Estimates from a network trained on simulations for real and hypothetical materials (not calculations).

When Fm-3m RbI(110) on C2/c SrSiO3(10-1) is calculated with ML-r²SCAN+rVV10 with HSE06 band edges, the valence band offset ΔE_v (positive if lower in SrSiO3) is 1.5 eV.
We ran ML-r²SCAN on tetragonal CrGa6Mg4O16 (I-4, no. 82) and found that its ε(0) is 9.
When tetragonal Mo2InZnZr4(111) (P4/mmm, no. 123) is calculated with ML-r²SCAN, the work function φ is 3.8 eV.
When Al0.5625Ga0.4375Sb/Al0.125Ga0.875As0.375Sb0.625 on GaSb(001) is calculated with ML-HSE06 + SOC (remark: this method failed a lab check), the conduction band offset ΔE_c (positive if lower in Al0.5625Ga0.4375Sb) is -0.7 eV.